Estimates, from a fitted model

For each compound: ML-estimated indentation hardness [GPa]; ML-estimated Debye θ [K]
KO₂Y, 4.02 460
HfNbTaTiBCo₅, 12.8 410
HfTiWC₃, 26.4 610
La₀.₃Lu₂.₇ClO₇, 5.8 330
MgGaAgS₃, 2.41 270
GaGe3, 3.37 300
NdEuAgS3, 1.89 250
AsCoNiPt, 3.65 280
Mn₃S₂, 3.25 350
B₂Rh₇, 6.7 370
Pt0.0288Ag0.0012P1.94Te2.94, 1.62 170
CoSiPdFe, 4.74 360
Pd₁.₄Pt₁.₆, 0.72 260
GdBAs₂, 6.7 300
Co₁.₆₃Cr₀.₃₇FeGe, 6.1 400
Er₄S₃ (#62), 3.60 270
Pt₂Se, 2.89 220
Tm₂Ru₃Zn₄, 4.57 280
Ni₂₃.₉₄Mg₀.₀₆H₁₂, 4.81 490
Cs₃PW₃Se₁₃, 1.25 130
Si₄Al₆Pb₃N₄O₁₄, 9.0 460
Na₄GeS₄ (#62), 1.48 280
Ta0.1V0.9C, 32.1 870
Cu₄S, 1.61 280
YbHfNb, 2.05 170
Cr0.16Ti1.84CGe, 3.89 590
SrMg₆, 1.85 340
MnCoRhCr, 3.12 410
Nd₂Mn₆Co₃B₁₄, 16.6 650
MnSn, 3.36 300
Mg0.94Cd0.06Zn2, 4.07 330
Ta₀.₉₃V₀.₀₇C, 30.5 600